Q: What does ML-r²SCANh give for Pb4(BO3)2(SO4) (space group P21/c)?
A: The static dielectric constant is 20.4.

Task: estimate the ML-DFT (r2SCAN) result for CsVBi$_{3}$IrO$_{9}$ (space group No. 31) (at 300 K).
Answer: isotopically pure lattice thermal conductivity 1.22 W m-1 K-1

Task: estimate the ML-r²SCAN+rVV10 result for bilayer ZrTe3 (remark: this method failed a lab check).
Answer: work of adhesion 0.376 J/m2

Task: estimate the ML-r²SCAN+rVV10 result for monolayer GeSe on IrTe2.
Answer: work of adhesion W$_{adh}$ for rigid separation 0.40 J/m2

Q: What does an ML model of a learned potential give for La$_{0.45}$Si$_{0.4}$Sr$_{0.08}$Ti$_{0.07}$O$_{1.695}$ glass?
A: The density is 4.61 g/cc.

Task: estimate the ML-hybrid DFT (HSE06) result for Mg$_{7}$AlO$_{12}$(0 0 1) surface (space group No. 2) (from the bulk band edges).
Answer: ionization potential (IP) 6.67 eV

Q: What does ML-r²SCAN with HSE06's shift give for amorphous Al46La44Fe10 oxide (remark: a learned potential made the glass; this method failed a lab check)?
A: The predicted E$_{g}$ (Tauc) is 4.82 eV.

Task: estimate the ML-DFT (r2SCAN) result for La$_{3}$NiRh$_{8}$(02$\bar{2}$1) surface (space group No. 166).
Answer: vacuum work function 3.48 eV

Q: What does ML-r²SCAN+U give for Na10Ni3HgF24 (space group Pm)?
A: The effective mass of electrons is 10.8 m_0.

Q: What does ML-DFT (r2SCAN) give for UNiGe(1 0 0) surface (space group No. 62)?
A: The vacuum work function is 3.15 eV.

Task: estimate the ML-hybrid DFT (HSE06) result for Na$_{2}$LaScO$_{4}$ (space group No. 69).
Answer: predicted bandgap 4.83 eV

Q: What does ML-r²SCAN with HSE06 band edges give for the WRh$_{3}$/Si(110) contact (remark: this method failed a lab check)?
A: The φ$_{Bn}$ is 0.62 eV.